ML-r²SCAN predicts that Y3RbGeS3 [No. 214] has a shear modulus G of 38.3 GPa.
ML-r2SCAN+rVV10 gives a-Si0.38Ta0.35Ge0.27O2.17 (remark: a learned potential made the glass) an energy of formation ΔEf of -2.65 eV per atom.
ML-r2SCAN+rVV10 with HSE06 band edges gives cubic lead telluride (100) covered by hexagonal molybdenum ditelluride (0001) a valence band lineup (MoTe2 measured from PbTe) of -0.39 eV.
ML-r2SCAN with HSE06 band edges predicts that LaZn4 on InAlAs2(001) (remark: this method failed a lab check) has an Ec − EF at the interface of 0.26 eV.